Estimated by a model fitted to DFT

Crystal & Method & Remark & Work of separation [J/m²] \\
\hline
film of PtSn$_2$(111) on YAg(111) & ML-r2SCAN+rVV10 & - & 2.29 \\
P-6m2 WC(10-11) on Pm-3m AuZn(100) & ML-r2SCAN+rVV10 & - & 3.16 \\
film of Cr$_3$C$_2$(001) on BaTe$_3$(001) & ML-r2SCAN+rVV10 & this method failed a lab check: work of separation & 2.06 \\
Pm-3m NdZn(100) on P-6m2 MoP(10-10) & ML-r2SCAN+rVV10 & - & 2.93 \\
film of LuMg(110) on K$_2$S(111) & ML-r2SCAN+rVV10 & this method failed a lab check: work of separation & 0.43 \\
film of CoGa(110) on Y$_2$BiO$_2$(103) & ML-r2SCAN+rVV10 & - & 1.52 \\
film of CoGa$_3$(001) on CuSe$_2$(101) & ML-r2SCAN+rVV10 & - & 2.14 \\
film of Zn(10$\bar{1}$0) on ZrTe(10$\bar{1}$1) & ML-r2SCAN+rVV10 & - & 1.88 \\